Surrogate-model predictions for materials that may not exist (not simulated directly)

an ML model of a learned potential run on amorphous S0.5As0.39Ge0.11 finished: density = 3.13 g/cm³
an ML model of a learned potential run on amorphous Se0.42Sb0.26S0.23Ge0.09 finished: density = 4.40 g/cm³
an ML model of a learned potential run on amorphous silicon tantalum oxynitride (Si0.83Ta0.17O1.153N0.621) finished: density = 3.59 g/cm³
an ML model of a learned potential run on amorphous Mg0.42Si0.33Ta0.15Y0.1O1.6 finished: density = 4.07 g/cm³
an ML model of a learned potential run on amorphous silicon aluminum strontium oxynitride (Si0.57Al0.41Sr0.02O1.121N0.436) finished: density = 2.76 g/cm³
an ML model of a learned potential run on amorphous Al0.61Ti0.29Si0.1O1.7 finished: density = 3.27 g/cm³
an ML model of a learned potential run on amorphous S81Mg19 oxide finished: density = 2.87 g/cm³
an ML model of a learned potential run on amorphous Se0.74Y0.13As0.13 finished: density = 4.40 g/cm³